At the ML-r²SCAN level, BaCrHfO6 in P-31c shows an effective mass of electrons of 5.3 m0.
According to ML-r2SCAN+rVV10, (SeH4)2H2Sb2O6 in C2 has an effective mass of electrons of 0.83 m0.
According to ML-r2SCAN+rVV10, CuMg5F12 in C2/m has an effective mass of electrons of 34 m0.
At the ML-HSE06 with spin-orbit coupling where it matters, over all directions level, CuAs2O6 in P-31m shows an effective mass of electrons of 2.06 m0.
According to ML-r²SCAN, Li8As2Se in P-3 has an effective mass of electrons of 0.43 m0.
At the ML-r2SCAN+rVV10 level, WS8Br6 in P-1 shows an effective mass of electrons of 4.5 m0.
At the ML-r²SCAN level, Na2AgInF6 in R3 shows an effective mass of electrons of 0.56 m0.
According to ML-r2SCAN+rVV10, TaTl3Po4 in I-43m has an effective mass of electrons of 0.70 m0.
At the ML-r2SCAN+rVV10 level, CaAl2Se4 in I-4 shows an effective mass of electrons of 0.50 m0.
According to ML-r2SCAN+U, K3CoO3 in P63/m has an effective mass of electrons of 15.9 m0.
At the ML-r2SCAN+U+rVV10 level, Ce3S2Cl11 in Pca21 shows an effective mass of electrons of 48 m0.
According to ML-r2SCAN+rVV10, Rb2MgBr4 in I4/mmm has an effective mass of electrons of 0.37 m0.